Estimates from a network trained on simulations for real and hypothetical materials (not first-principles results).

When BHf₈P₅Rb in C2/m, monoclinic is calculated with ML-r2SCAN, the volume-normalized absorption cross section of a small nanosphere in water (700–1350 nm) is 6.6 μm²/μm³. We ran ML-r2SCAN on Ti₅WZn₂ in I4/mmm, tetragonal and found that its volume-normalized absorption cross section of a small nanosphere in water (700–1350 nm) is 5.2 μm²/μm³. When N₈Sc₅Ti₃ in P31m, trigonal is calculated with ML-r2SCAN, the volume-normalized absorption cross section of a small nanosphere in water (700–1350 nm) is 23 μm²/μm³. When AuSb₄Te₇ in P-3m1, trigonal is calculated with ML-r2SCAN, the volume-normalized absorption cross section of a small nanosphere in water (700–1350 nm) is 1.9 μm²/μm³. When Hf₆Li₃N₂O in C2/m, monoclinic is calculated with ML-r2SCAN, the volume-normalized absorption cross section of a small nanosphere in water (700–1350 nm) is 6.2 μm²/μm³. When Al₂Ir₉Zr in P4/mmm, tetragonal is calculated with ML-r2SCAN, the volume-normalized absorption cross section of a small nanosphere in water (700–1350 nm) is 3.9 μm²/μm³. We ran ML-r²SCAN+rVV10 on Sn3PAs4 in Cmmm and found that its volume-normalized absorption cross section of a small nanosphere in water (700–1350 nm) is 2.3 μm²/μm³. When IrRe₄Ta in Amm2, orthorhombic is calculated with ML-r2SCAN, the volume-normalized absorption cross section of a small nanosphere in water (700–1350 nm) is 3.8 μm²/μm³. When W3Zn in Pm-3n is calculated with ML-r2SCAN, the volume-normalized absorption cross section of a small nanosphere in water (700–1350 nm) is 3.5 μm²/μm³. We ran ML-r2SCAN on Pd₁₂Sc₃Sn in P4/mmm, tetragonal and found that its volume-normalized absorption cross section of a small nanosphere in water (700–1350 nm) is 5.1 μm²/μm³. When Sc2Ga2Zn15 in R-3m is calculated with ML-r2SCAN, the volume-normalized absorption cross section of a small nanosphere in water (700–1350 nm) is 3.8 μm²/μm³. We ran ML-r2SCAN on Hf₂Ir₂Mg₃ in P4/mmm, tetragonal and found that its volume-normalized absorption cross section of a small nanosphere in water (700–1350 nm) is 4.9 μm²/μm³. When AuCo₆HfZn₅ in P-31m, trigonal is calculated with ML-r2SCAN, the volume-normalized absorption cross section of a small nanosphere in water (700–1350 nm) is 4.4 μm²/μm³. We ran ML-r2SCAN on Y2Ni2Ag in P4/mbm and found that its volume-normalized absorption cross section of a small nanosphere in water (700–1350 nm) is 5.2 μm²/μm³. When Zn11In7Fe14Ni5 in P4mm is calculated with ML-r2SCAN, the volume-normalized absorption cross section of a small nanosphere in water (700–1350 nm) is 4.6 μm²/μm³. We ran ML-r2SCAN on RuSrY₂ in Imma, orthorhombic and found that its volume-normalized absorption cross section of a small nanosphere in water (700–1350 nm) is 7.3 μm²/μm³. We ran ML-r2SCAN on CePu₂Te in Amm2, orthorhombic and found that its volume-normalized absorption cross section of a small nanosphere in water (700–1350 nm) is 4.6 μm²/μm³. When ReSn₃Sr in P6₃/mmc, hexagonal is calculated with ML-r2SCAN, the volume-normalized absorption cross section of a small nanosphere in water (700–1350 nm) is 3.7 μm²/μm³. When Ba2Ga3Ge5 in Ibam is calculated with ML-r2SCAN, the volume-normalized absorption cross section of a small nanosphere in water (700–1350 nm) is 4.7 μm²/μm³. We ran ML-r2SCAN on Ag₂Ga₃La₃Sc₈ in P6₃/mmc, hexagonal and found that its volume-normalized absorption cross section of a small nanosphere in water (700–1350 nm) is 5.0 μm²/μm³. We ran ML-r2SCAN on Y2Mn4InP3 in P-4m2 and found that its volume-normalized absorption cross section of a small nanosphere in water (700–1350 nm) is 6.1 μm²/μm³. We ran ML-r2SCAN on Rh₆VW in P4/mmm, tetragonal and found that its volume-normalized absorption cross section of a small nanosphere in water (700–1350 nm) is 2.1 μm²/μm³. We ran ML-r²SCAN+rVV10 on AsSr₂ in R-3m, rhombohedral and found that its volume-normalized absorption cross section of a small nanosphere in water (700–1350 nm) is 6.8 μm²/μm³. We ran ML-r2SCAN on SrZnSb2 in Pnma and found that its volume-normalized absorption cross section of a small nanosphere in water (700–1350 nm) is 4.9 μm²/μm³. When AsGa₄Pd₁₁Sr in P6/mmm, hexagonal is calculated with ML-r2SCAN, the volume-normalized absorption cross section of a small nanosphere in water (700–1350 nm) is 5.3 μm²/μm³. We ran ML-r2SCAN on Co₇Hf₅Sc₃Zr₂ in P-3m1, trigonal and found that its volume-normalized absorption cross section of a small nanosphere in water (700–1350 nm) is 5.1 μm²/μm³. When O₃Sb₄Sr₁₀ in I4/mmm, tetragonal is calculated with ML-r2SCAN, the volume-normalized absorption cross section of a small nanosphere in water (700–1350 nm) is 16 μm²/μm³. We ran ML-r2SCAN on Ba₃Mg₄Pd₈Sr₃ in P2/m, monoclinic and found that its volume-normalized absorption cross section of a small nanosphere in water (700–1350 nm) is 7.4 μm²/μm³. We ran ML-r2SCAN on Sr4Cl3Ir2 in C2/m and found that its volume-normalized absorption cross section of a small nanosphere in water (700–1350 nm) is 5.1 μm²/μm³. When Cr₃Sn₂W in P4/m, tetragonal is calculated with ML-r2SCAN, the volume-normalized absorption cross section of a small nanosphere in water (700–1350 nm) is 3.7 μm²/μm³. When CaMgNSc₂ in P4/mmm, tetragonal is calculated with ML-r2SCAN, the volume-normalized absorption cross section of a small nanosphere in water (700–1350 nm) is 8.1 μm²/μm³. When BaLaZn in I4mm is calculated with ML-r2SCAN, the volume-normalized absorption cross section of a small nanosphere in water (700–1350 nm) is 5.8 μm²/μm³.